Machine-learning estimates for materials that may not exist.

formula  method  remark  low-frequency dielectric constant
a-Zr₀.₉₂Bi₀.₀₈O₀.₅N₀.₉₇  ML-DFT (r2SCAN)  a learned potential made the glass  30.9
a-ZrO₂-Ta₂O₅-HfO₂ (molar ratio 56.5:17.6:25.9)  ML-DFT (r2SCAN)  a learned potential made the glass  21.3
a-ZrO₂-Nb₂O₅-Ta₂O₅-GeO₂ (molar ratio 53.8:20:17.9:8.3)  ML-DFT (r2SCAN)  a learned potential made the glass  20.3
a-Te₄₅As₃₀Si₁₇Se₈  ML-DFT (r2SCAN)  a learned potential made the glass  14.3
amorphous Al52B18Ge17Si13 oxide  ML-DFT (r2SCAN)  a learned potential made the glass  6.75
a-Se₄₈Ge₃₄Te₁₈  ML-DFT (r2SCAN)  a learned potential made the glass  12.3
a-Se₄₂Sb₄₁Ge₁₇  ML-DFT (r2SCAN)  a learned potential made the glass  27.2
a-Ge₄₉Te₂₆Cu₁₅Zr₁₀  ML-DFT (r2SCAN)  a learned potential made the glass  24.8
a-Si₀.₄₈C₀.₁₉H₀.₃₃ (mass density 2.415 g cm⁻³)  ML-DFT (r2SCAN)  a learned potential made the glass  12.5
a-Li₆₈H₂₆Cu₆ (mass density 1.746 g cm⁻³)  ML-DFT (r2SCAN)  a learned potential made the glass  9.6
amorphous As17Ga48S35  ML-DFT (r2SCAN)  a learned potential made the glass  13.9
a-Se₅₅S₂₆Ge₁₉  ML-DFT (r2SCAN)  a learned potential made the glass  6.73
a-SrO-B₂O₃-Al₂O₃ (molar ratio 76.5:13:10.5)  ML-DFT (r2SCAN)  a learned potential made the glass  11.0
amorphous Si64B33Hf3 oxide  ML-DFT (r2SCAN)  a learned potential made the glass  3.85
amorphous La67Zr33 oxynitride with 5% N  ML-DFT (r2SCAN)  a learned potential made the glass  25.8
a-Na₂O-SiO₂-Nb₂O₅ (molar ratio 29.5:56.1:14.4)  ML-DFT (r2SCAN)  a learned potential made the glass  8.0